Q: What does ML-r²SCAN give for triclinic Na4Al3Ge3O13H (space group P-1)?
A: The electron effective mass m* is 0.48 m₀.

Task: estimate the ML-r²SCAN+rVV10 result for C10H10N2O (space group P-1).
Answer: electron effective mass m* 5.2 m₀